Learned estimates of DFT results for materials that may not exist:

We ran ML-HSE06 with spin-orbit coupling where it matters, averaged at 300 K on Ca₂PbS₃ in Cmcm, no. 63 (carriers: both) and found that its average effective mass of holes with the HSE06 hybrid functional is 0.253 m_e.

When YMgAlGeO₆ in Ibca, no. 73 is calculated with ML-HSE06, the estimated energy gap is 5.34 eV.